# A fitted model's guesses for possibly hypothetical materials (not first-principles results)

When vanadium magnesium oxide (VMgO3) [P1] is calculated with ML-HSE06, the ε_inf is 4.72.
When niobium fluoride (NbF4) [C2] is calculated with ML-r2SCAN+rVV10, the isotopically pure average lattice thermal conductivity at 300 K (r2SCAN, BTE) is 2.66 W/m-K.
When I-42d ZnGeP2(110) on P3221 SiO2(01-11) is calculated with ML-r2SCAN+rVV10 (remark: this method failed a lab check), the work of separation is 1.06 J/m2.
We ran ML-r2SCAN on As2NbO8Y [P2/m] and found that its electronic part of the relative permittivity at the r²SCAN level is 3.92.
We ran ML-r2SCAN on the Ba-Pd-Au-Ga compound BaPdAuGa2 [P-3m1] and found that its incompressibility is 66 GPa.
When N5Sb3Y2Zr15 [Immm] is calculated with ML-revTPSS, the estimated Eg is 0.00 eV.
We ran ML-r2SCAN+U on magnesium iron silver oxide (Mg2Fe7AgO11) [P-1] and found that its elastic shear modulus is 65 GPa.
We ran ML-r2SCAN on the (10-11) surface plane of strontium molybdenum oxide (Sr3MoO6) [R3] and found that its surface energy per unit area is 0.85 J/m2.
When the (001) surface plane of tantalum manganese phosphide (TaMnP) [Pnma] is calculated with ML-r2SCAN, the vacuum work function is 4.15 eV.
We ran ML-r2SCAN on the Hf-Ni-Pd compound HfNiPd6 [P4/mmm] and found that its estimated Eg is 0.00 eV.
When Rb6MnS4 [P42/nmc] is calculated with ML-r2SCAN, the effective hole mass is 13.1 mₑ.
When magnesium hafnium sulfide (MgHfS3) [P-31c] is calculated with ML-r2SCAN, the electronic part of the relative permittivity at the r²SCAN level is 6.68.
When Ca8Mn15BeP16 [P3m1] is calculated with ML-r2SCAN, the effective hole mass is 1.99 mₑ.
We ran ML-HSE06 on a titanium-on-hafnium antisite defect (Ti_Hf) in ordered Hf0.75Ti0.25O2 [I-42m] (remark: further charges may be stable) and found that its E(0/1-) - E_VBM is 4.00 eV.
We ran ML-r2SCAN on a-HfSiO4 with a crystalline NbC metal gate (remark: a learned potential made the glass; this method failed a lab check) and found that its effective workfunction Φ_eff is 4.38 eV.
We ran ML-r2SCAN on CCaFSc (112) [Pnma] and found that its ionization potential is 3.00 eV.